amorphous Al59C41 oxide by ML-r2SCAN+rVV10 (remark: a learned potential made the glass) => density 2.9 g/cm³